Predictions of a model fitted to DFT for real and hypothetical materials (not calculations).

* YNi<sub>2</sub>GeSi in Imma: ML-r2SCAN meta-GGA real permittivity ε′ at 633 nm 1
* RhNPb<sub>2</sub> in Cmcm: ML-r2SCAN meta-GGA real permittivity ε′ at 633 nm 4
* MgZrMnNi in P4mm: ML-r2SCAN meta-GGA real permittivity ε′ at 633 nm -2
* Pd<sub>5</sub>Ge<sub>2</sub> in P4/mmm: ML-r2SCAN meta-GGA real permittivity ε′ at 633 nm -7
* Sr<sub>2</sub>PdSn in Amm2: ML-r2SCAN meta-GGA real permittivity ε′ at 633 nm 0
* HfZr<sub>2</sub>In in P4/mmm: ML-r2SCAN meta-GGA real permittivity ε′ at 633 nm -4
* BaSrSb in F-43m: ML-r2SCAN+rVV10 real permittivity ε′ at 633 nm 7
* Y2Mg2Si2N in C2/m: ML-r2SCAN meta-GGA real permittivity ε′ at 633 nm 7
* CaPr<sub>2</sub> in P6<sub>3</sub>/mmc: ML-r2SCAN meta-GGA real permittivity ε′ at 633 nm -9
* Sn<sub>6</sub>As<sub>2</sub>S<sub>3</sub>Se in C2/m: ML-r2SCAN+rVV10 real permittivity ε′ at 633 nm 12
* La<sub>5</sub>Co<sub>2</sub>Ni in I4/mcm: ML-r2SCAN meta-GGA real permittivity ε′ at 633 nm -7
* SnPd<sub>6</sub>Ag in P4/mmm: ML-r2SCAN meta-GGA real permittivity ε′ at 633 nm -8
* Ca2Mn3Ga in Pmm2: ML-r2SCAN meta-GGA real permittivity ε′ at 633 nm -4
* Ti<sub>2</sub>GeC in P6<sub>3</sub>/mmc: ML-r2SCAN meta-GGA real permittivity ε′ at 633 nm 6
* LaNi<sub>5</sub>Zn<sub>7</sub> in P-1: ML-r2SCAN meta-GGA real permittivity ε′ at 633 nm -7
* La<sub>3</sub>Ag<sub>9</sub>Zn<sub>2</sub> in Immm: ML-r2SCAN meta-GGA real permittivity ε′ at 633 nm -11
* NbIr<sub>4</sub>Zn in F-43m: ML-r2SCAN meta-GGA real permittivity ε′ at 633 nm 6
* Pt<sub>6</sub>Ga<sub>2</sub>V in C2/m: ML-r2SCAN meta-GGA real permittivity ε′ at 633 nm -2
* Ca<sub>4</sub>PtSn<sub>3</sub> in Pmm2: ML-r2SCAN meta-GGA real permittivity ε′ at 633 nm 4
* Ba<sub>2</sub>PtAg in P2<sub>1</sub>/m: ML-r2SCAN meta-GGA real permittivity ε′ at 633 nm 1
* MoRh2Cu in Fmmm: ML-r2SCAN meta-GGA real permittivity ε′ at 633 nm 1
* Ca<sub>8</sub>Ru<sub>2</sub>Zr in C2/m: ML-r2SCAN meta-GGA real permittivity ε′ at 633 nm -4
* Ta<sub>2</sub>PdAu in P4/mmm: ML-r2SCAN meta-GGA real permittivity ε′ at 633 nm -9
* Mn<sub>3</sub>C<sub>2</sub> in R-3c: ML-r2SCAN meta-GGA real permittivity ε′ at 633 nm 5
* V<sub>2</sub>Ni<sub>10</sub>Ir<sub>5</sub>Au<sub>3</sub> in P-42m: ML-r2SCAN meta-GGA real permittivity ε′ at 633 nm -16
* Zr<sub>3</sub>Sc<sub>2</sub>In<sub>6</sub>Pd<sub>3</sub> in P6<sub>3</sub>/mmc: ML-r2SCAN meta-GGA real permittivity ε′ at 633 nm 1
* Pb<sub>3</sub>Bi<sub>2</sub>O<sub>7</sub> in I4/mmm: ML-r2SCAN meta-GGA real permittivity ε′ at 633 nm 4
* Ti<sub>4</sub>CuGe in C2/m: ML-r2SCAN meta-GGA real permittivity ε′ at 633 nm 1
* Nd<sub>2</sub>Rh<sub>3</sub>Pd<sub>9</sub> in Cmcm: ML-r2SCAN meta-GGA real permittivity ε′ at 633 nm -5
* CuAu3GeRh in P21/m: ML-r2SCAN meta-GGA real permittivity ε′ at 633 nm -6
* La<sub>9</sub>Ti<sub>3</sub>Pb<sub>6</sub>O<sub>10</sub> in Pma2: ML-r2SCAN meta-GGA real permittivity ε′ at 633 nm 7
* Ba3Ti12Sn11BiIr in P3m1: ML-r2SCAN meta-GGA real permittivity ε′ at 633 nm 5